A fitted model's guesses for known or invented materials (not first-principles results):

ML-r²SCAN run on orthorhombic LaMg6Cd3NiO13 (space group Fdd2), (010) surface plane finished: ionization potential = 5.14 eV
ML-r2SCAN+rVV10 run on orthorhombic Fr2SrF4 (space group Pbam), (100) surface plane finished: ionization potential = 5.90 eV
ML-r²SCAN run on monoclinic gallium sesquioxide (space group C2/m), (001) surface plane finished: ionization potential = 7.68 eV
ML-r2SCAN+rVV10 run on monoclinic Li2Sb2Se6 (space group C2/m), (001) surface plane finished: ionization potential = 5.73 eV
ML-r²SCAN run on monoclinic Ba2NbVS6 (space group C2/m), (100) surface plane finished: ionization potential = 5.20 eV
ML-r²SCAN run on orthorhombic Dy3SbO7 (space group C222_1), (011) surface plane (remark: 4f levels left out) finished: ionization potential = 6.30 eV
ML-r2SCAN+rVV10 run on C14H16BrNO4 (space group P21), (10-1) surface finished: ionization potential = 5.55 eV
ML-r²SCAN run on orthorhombic Sr2PtO4 (space group Pbam), (110) surface plane finished: ionization potential = 1.99 eV
ML-r2SCAN+U run on monoclinic Sr4MnSn5O16 (space group C2/m), (001) surface plane finished: ionization potential = 4.50 eV
ML-r2SCAN+rVV10 run on triclinic SiC2H4F4 (space group P-1), (010) surface plane finished: ionization potential = 7.33 eV
ML-r²SCAN run on orthorhombic Cs2ZnSnO4 (space group C222_1), (011) surface plane finished: ionization potential = 4.18 eV
ML-r²SCAN run on monoclinic HfTi4Sn3S16 (space group P2/c), (11-1) surface plane finished: ionization potential = 6.26 eV
ML-r2SCAN+U run on rhombohedral NiCeF6 (space group R-3), (01-12) surface plane finished: ionization potential = 8.74 eV
ML-r2SCAN+rVV10 run on rhombohedral Bi2GeS4 (space group R-3m), (01-18) surface plane finished: ionization potential = 5.26 eV
ML-r²SCAN run on orthorhombic Ca3SiP4 (space group Pnma), (101) surface plane finished: ionization potential = 3.71 eV
ML-r2SCAN+rVV10 run on AgScO2 (space group Pca21), (110) surface finished: ionization potential = 5.23 eV